Estimated by a model fitted to DFT

Task: estimate the ML-predicted r2SCAN+rVV10 result for hexagonal Co(10-11) on L12 ThRh3(100).
Answer: work per unit area to separate the interface into two free surfaces 4.18 J/m^2

Q: What does ML-predicted r2SCAN+rVV10 give for tetragonal BaSrTi2O6(110) [perovskite (100)] on cubic CoAl2O4(100)?
A: The work per unit area to separate the interface into two free surfaces is 2.31 J/m^2.

Task: estimate the ML-predicted r2SCAN+rVV10 result for Cmcm NbB(010) on Fm-3m YSe(100).
Answer: work per unit area to separate the interface into two free surfaces 1.99 J/m^2

Q: What does ML-predicted r2SCAN+rVV10 give for F-43m AlAs(110) on P-3m1 SnSe2(0001)?
A: The work per unit area to separate the interface into two free surfaces is 0.18 J/m^2.

Task: estimate the ML-predicted r2SCAN+rVV10 result for Ir(111) on MoB(110) (remark: this method has passed no lab check, and failed one on pairs that react).
Answer: reversible work per unit area to separate the interface into two free surfaces 4.57 J/m^2

Task: estimate the ML-predicted r2SCAN+rVV10 result for orthorhombic Mo2C(101) on tetragonal Rb2HgO2(110) (remark: this method failed a lab check: work of separation).
Answer: work per unit area to separate the interface into two free surfaces 1.88 J/m^2

Task: estimate the ML-predicted r2SCAN+rVV10 result for trigonal Te(10-10) on monoclinic HfS3(001).
Answer: work per unit area to separate the interface into two free surfaces 0.26 J/m^2

Task: estimate the ML-predicted r2SCAN+rVV10 result for Ca(111) on MoSi2(101) (remark: this method has passed no lab check, and failed one on pairs that react).
Answer: reversible work per unit area to separate the interface into two free surfaces 2.35 J/m^2

Q: What does ML-predicted r2SCAN+rVV10 give for fcc Pt(100) on Chevrel-phase Mo3Te4(10-11)?
A: The work per unit area to separate the interface into two free surfaces is 2.06 J/m^2.

Q: What does ML-predicted r2SCAN+rVV10 give for trigonal Ti6O(0001) on γ′-Cu3Al(100)?
A: The work per unit area to separate the interface into two free surfaces is 3.98 J/m^2.

Task: estimate the ML-predicted r2SCAN+rVV10 result for tetragonal Co2B(110) on orthorhombic BiF3(010) (remark: this method failed a lab check: work of separation).
Answer: work per unit area to separate the interface into two free surfaces 1.28 J/m^2

Q: What does ML-predicted r2SCAN+rVV10 give for cubic LuRh2(100) on hexagonal BN(0001) (remark: this method failed a lab check: work of separation)?
A: The work per unit area to separate the interface into two free surfaces is 0.77 J/m^2.